Estimates for ideal, clean interfaces

Task: estimate the estimated r2SCAN+rVV10 result for HgIn(10-14) [R-3m]/Ba2ZnO3(001) [C2/c] (remark: this method failed a lab check: work of separation).
Answer: work of separation 0.9 J/m²

Task: estimate the estimated r2SCAN+rVV10 result for PaAs(100) [Fm-3m]/TiSe2(0001) [P-3m1].
Answer: work of separation 1.2 J/m²